Task: estimate the ML-r2SCAN meta-GGA result for NaLa3GeSe3 (I4_132).
Answer: r2SCAN-calculated ε_inf 11.2

Task: estimate the ML-r²SCAN with HSE06 band edges result for a H interstitial in changchengite (BiIrS) (remark: further charges may be stable).
Answer: E(0/+) - E_VBM 1.34 eV

Q: What does ML-r2SCAN meta-GGA give for MnFeCo2Be4 (Imm2)?
A: The predicted energy band gap is 0.00 eV.

Q: What does ML-r2SCAN meta-GGA give for WRh on top of HfO2 (remark: a learned potential made the glass)?
A: The unrelaxed work of separation is 2.32 J m⁻².

Q: What does an ML model of the study of adsorption in HSE06 (starting from r²SCAN's structures) give for a (11-21)-oriented V10Ge6C surface (P-31m)?
A: The HSE06-calculated hydrogen adsorption energy ΔE_H is -1.00 eV.

Task: estimate the ML-BEEF-vdW, on RPBE's structures result for a (110)-oriented Mg17CAl11 surface (Cm).
Answer: BEEF-vdW adsorption energy of CO -0.76 eV

Q: What does ML-r2SCAN meta-GGA give for Sr10As2Se7 (Pnnm)?
A: The shear modulus G is 24.6 GPa.

Q: What does ML-HSE06 hybrid DFT give for Dy on Na's site in NaBH4 (P42/nmc) (remark: further charges may be stable; 4f levels left out)?
A: The E(0/+) - E_VBM is 6.29 eV.

Q: What does ML-r²SCAN+rVV10 give for ordered BeSnSb1.5As0.5 (C2) (remark: without LO-TO splitting)?
A: The highest phonon wavenumber at q = 0 (without LO–TO splitting) is 503 cm-1.

Task: estimate the ML-r2SCAN meta-GGA result for a (011)-oriented Ba2Ag2SeS2 surface (C2/m).
Answer: surface energy γ 0.44 J m⁻²

Task: estimate the ML-r²SCAN+rVV10 result for amorphous In–Si–Al–W–O (16.6 at.% In, 6.4 at.% Si, 6.7 at.% Al, 5.7 at.% W and 64.7 at.% O) (remark: a learned potential made the glass).
Answer: formation energy per atom (E_form) -2.35 eV per atom

Q: What does ML-r²SCAN+rVV10 with HSE06 band edges give for the Ni(001)/BAs(110) (zinc blende structure) interface?
A: The Schottky barrier Φn is 1.51 eV.

Task: estimate the ML-r2SCAN meta-GGA result for the (30-1) surface of Ta3ZnPO11 (Cm).
Answer: valence band maximum below the vacuum level 7.41 eV

Q: What does ML-r2SCAN meta-GGA give for amorphous Ge–La–Si–O (19.7 at.% Ge, 7.6 at.% La, 7.3 at.% Si and 65.4 at.% O) (remark: a learned potential made the glass)?
A: The zero-frequency dielectric constant is 9.8.

Task: estimate the ML-r²SCAN on a learned potential's paths result for O vacancy (V_{O}) diffusion in BaPb3O4 (P-62c) (ion charge: -2, path: the easiest).
Answer: migration barrier 0.59 eV

Task: estimate the ML-r²SCAN with HSE06 band edges result for La2Sn5 on Ga2AsSb(001) (remark: this method failed a lab check).
Answer: Schottky barrier Φn -0.09 eV